These calculated values have been blurred a little, so none is exact.

For P substituting for Si in atomic layer 1 of the interface between amorphous Pt0.50Si0.50 and Si (site 1, coordinated by 2 Pt and 2 Si, sample 3), the approximate HSE06 with spin–orbit coupling shift of the electron barrier is -0.18 eV.
Note that the approximate r²SCAN+rVV10 with HSE06 band edges electron barrier from the lower sheet into the upper for a bilayer with CdCl2 on top of Sb2Te2Se is 0.60 eV.
We report the approximate r²SCAN+rVV10 with HSE06 band edges valence offset (film less substrate) for the Ag2BaSnSe4 (010)/GaAs (111)B interface as about 0.37 eV.
System: a complex of In substituting for Hf and N substituting for O in monoclinic hafnia; functional: approximate r2SCAN; lowest energy found relative to the nearest pair (charge -2, 3.84 Å apart): about 0.0 eV.
For the Si0.5Ge0.5/Si(001) heterojunction with Ga on an interfacial Ge or Si site (2D concentration of 0.84×10¹⁴ atoms per cm²) (remark: the alloy is an ordered stand-in), the approximate r2SCAN segregation energy (from the interior of Si) is -0.28 eV.
For a system consisting of P-4m2 AlInAs2(001) [zincblende (100)] on Fm-3m GeTe(100), the approximate r²SCAN+rVV10 with HSE06 band edges conduction offset (film less substrate) is about 0.1 eV.
[approximate HSE06] The binding energy (positive if they attract) (between neutral defects) for a complex of Al substituting for Si and N substituting for O in alpha-quartz silica is 2.2 eV.
For a system consisting of Mn in place of Al, Ga or In at the interface of In0.5Al0.5P on In0.5Ga0.5P(001) (1.55×10¹⁴ per cm²), the approximate r2SCAN segregation energy (from the interior of In0.5Al0.5P) is about -0.06 eV.
This section concerns interstitial F at the AlN/GaN(0001) interface (2D concentration of 2.85×10¹⁴ atoms per cm²), whose segregation energy (from the interior of AlN) in approximate HSE06 is about 0.22 eV.
The predicted binding energy (positive if they attract) (Fermi level at the conduction band's bottom) for a complex of C substituting for Si and interstitial O in alpha-quartz silica (P3221) (remark: C_Si–O_i(-2) is lower with its parts further apart; some electrons of C_Si(-2) may be the host's own; the host may rearrange around C_Si(-2)), using approximate HSE06, is 0.06 eV.
We consider a complex of Si substituting for Al and Zr substituting for Al in α-aluminum oxide (R-3c) (remark: some electrons of Si_Al–Zr_Al(-3) may be the host's own), for which the approximate PBE0 transition level above valence band (-2/-3) is about 8.17 eV.
The predicted migration barrier (in all three dimensions) for vacancy-mediated F diffusion on the O sublattice in magnesium oxide (Fm-3m, rock-salt, q=+1) (remark: At the highest saddle the closed shell isn't the lowest electronic state), using approximate HSE06, is 4.2 eV.
Approximate r²SCAN+rVV10 unrelaxed work of separation for the Ru (10-11)/1L-SnSe2 contact (remark: the sheet didn't stay whole): about 5.55 J/m².
Within approximate PBE0, the transition level above valence band (+3/+1) for a complex of C substituting for O and Zr substituting for Hf in hafnia (Pca21) comes to 3.4 eV.
In the case of a bilayer with CdPSe3 on top of WS2 (remark: this method failed a lab check: barrier for holes), the hole barrier from the lower sheet into the upper from approximate r²SCAN+rVV10 with HSE06 band edges is about 0.87 eV.
